Estimates, from a fitted model

Columns: ML-estimated total thermal conductivity [W/(cm K)]; ML-estimated formation enthalpy [eV/atom]; ML-estimated Debye temperature Θ_D [K]
MnS3Sr: 0.0122 -1.4 302
Sr2Ti2Fe2NiSe10: 0.0075 -1.1 225
Ca3Ga8O15: 0.055 -2.5 446
Zn0.08Cd0.92SnAs2: 0.0466 -0.16 233
Na5SbO5: 0.0278 -1.8 421
RuS1.8124Se0.1576: 0.132 -0.69 521
Cs2ReBr6: 0.0056 -1.3 114
N5V3: 0.153 -0.70 632
Cd0.73Hg0.27Te: 0.0128 -0.41 151
MnNa2Se2: 0.0186 -1.1 221
K3S3Yb: 0.0163 -1.7 227
AsPtRh: 0.150 -0.44 282
MnSbSe3: 0.0147 -0.48 182
CsOSb3Sr4: 0.0091 -1.5 194
Ba0.13Sr0.87ZrO3: 0.0378 -3.7 540
Ca0.1Eu0.9O: 0.0208 -3.2 349